Machine-learning estimates, not calculations

compound  functional  remark  interface separation energy [J/m^2]
Pnnm Ti2Se(010) on Pm-3m SrMg(100)  ML-r²SCAN+rVV10  -  1.76
Fm-3m CaS(100) on F-43m InP(100)  ML-r²SCAN+rVV10  -  0.89
Cmce Ga(001) on P-6m2 TaN(11-20)  ML-r²SCAN+rVV10  -  2.69
Pnma SrY2O4(001) with a Pnma Pt2Ge3(201) overlayer  ML-r²SCAN+rVV10  this method failed a lab check: work of separation  1.37
Fm-3m SrS(100) with a Pm-3m LaPd3(111) overlayer  ML-r²SCAN+rVV10  this method failed a lab check: work of separation  0.94
P4/mmm FePt(001) on Pnma NaMgF3(101)  ML-r²SCAN+rVV10  this method failed a lab check: work of separation  0.91
Pm-3m HfRu(110) on I4/mmm SrGa4(112)  ML-r²SCAN+rVV10  -  2.66
I41/amd Sn(100) on Pmmm KAuO2(001)  ML-r²SCAN+rVV10  this method failed a lab check: work of separation  0.3